Machine-learning estimates for possibly hypothetical materials (not first-principles results)

Cu3 O9 Sr1 in No. 4; ML-DFT-HSE06; clamped-ion dielectric permittivity ε(∞): 4.98
CdZnSeS in P3m1; ML-DFT-HSE06; clamped-ion dielectric permittivity ε(∞): 5.62
NaSrAl3N4 in P-1; ML-DFT-r2SCAN; clamped-ion dielectric permittivity ε(∞): 4.48
Se4 Sn3 Sr1 in No. 6; ML-DFT-HSE06; clamped-ion dielectric permittivity ε(∞): 12.5